# Surrogate-model predictions for materials that may not exist (not first-principles results)

According to ML-DFT-r2SCAN, O3PdSr [Pnma, No. 62] has an electronic permittivity by r2SCAN of 13.4.

According to ML-DFT-r2SCAN, ZrSiTe4 [Cmc21] has an electronic permittivity by r2SCAN of 12.6.

According to ML-DFT-r2SCAN, Ca(ClO4)2 [Fddd] has an electronic permittivity by r2SCAN of 2.47.

According to ML-DFT-HSE06, SrTiO2 [R-3] has an electronic permittivity of 6.95.

According to ML-DFT-r2SCAN, Li5Cd2InP4 [I-42m] has an electronic permittivity by r2SCAN of 8.6.

At the ML-DFT-r2SCAN level, GdO3Y [C2/m, No. 12] shows an electronic permittivity of 4.00.

According to ML-DFT-r2SCAN, Ba7F12I2 [P-3m1, No. 164] has an electronic permittivity by r2SCAN of 2.71.

At the ML-DFT-HSE06 level, Sr2AlO3F [P4/nmm] shows an electronic permittivity of 3.04.

According to ML-DFT-r2SCAN, Ca5O13P3 [P6_3/m, No. 176] has an electronic permittivity of 2.87.

According to ML-DFT-r2SCAN, O7P2Zr [Pa-3, No. 205] has an electronic permittivity by r2SCAN of 2.73.

According to ML-r2SCAN and r2SCAN+rVV10, O3SbY [R-3, No. 148] has an electronic permittivity of 3.85.

At the ML-r2SCAN+U and HSE06 level, Sr2CoTeMo2O9 [P-1] shows an electronic permittivity of 4.01.

According to ML-DFT-r2SCAN, AuTiTl [F-43m, No. 216] has an electronic permittivity by r2SCAN of 26.9.

According to ML-DFT-r2SCAN, P2TeSe2 [C2/m] has an electronic permittivity of 16.7.

According to ML-DFT-HSE06, Mo2Se3S [P-6m2] has an electronic permittivity of 12.3.

At the ML-DFT-HSE06 level, K2Se5Sn2 [C2/c, No. 15] shows an electronic permittivity of 5.77.

According to ML-DFT-HSE06, HgTaF6 [P-1] has an electronic permittivity of 2.45.

At the ML-DFT-r2SCAN level, CsGeKS2Te [Cmcm, No. 63] shows an electronic permittivity by r2SCAN of 4.08.

At the ML-PBE0 level, LaBiO3 [R3c] shows an electronic permittivity of 4.45.

At the ML-DFT-r2SCAN level, ordered Ba1.5Sr0.5ZnWO6 [C2, No. 5] shows an electronic permittivity of 4.54.

At the ML-PBEsol+U level, AcLuO3 [Pnma, No. 62] shows an electronic permittivity of 4.61.

According to ML-r2SCAN and r2SCAN+rVV10, SrBaMgSbP [Cmc21] has an electronic permittivity of 7.95.

According to ML-DFT-r2SCAN, ordered Cs0.5K0.5SnSb [P3m1, No. 156] has an electronic permittivity by r2SCAN of 10.3.

According to ML-r2SCAN+U and HSE06, Mg4MoO6 [Pnma, No. 62] has an electronic permittivity of 3.79.

At the ML-r2SCANh level, Mg2P2Sr [P-3m1, No. 164] shows an electronic permittivity of 6.63.

At the ML-DFT-r2SCAN level, Hg7PbS16Zn8 [P-1, No. 2] shows an electronic permittivity of 7.00.

According to ML-r2SCAN and r2SCAN+rVV10, Br6ClCuHg8P5 [P-1, No. 2] has an electronic permittivity of 6.90.

At the ML-r2SCANh level, ordered ZnBr2.5Cl0.5 [C2/c, No. 15] shows an electronic permittivity of 3.26.

According to ML-DFT-r2SCAN, NiBi3PbAu2N7 [I-42m] has an electronic permittivity by r2SCAN of 13.8.

According to ML-r2SCAN and r2SCAN+rVV10, Cd3In2Te6 [R3, No. 146] has an electronic permittivity of 7.99.

At the ML-DFT-r2SCAN level, AgCaF5Sr [Cmcm, No. 63] shows an electronic permittivity of 2.35.

According to ML-r2SCAN and r2SCAN+rVV10, Ag14Se9Sn2 [P2, No. 3] has an electronic permittivity of 12.6.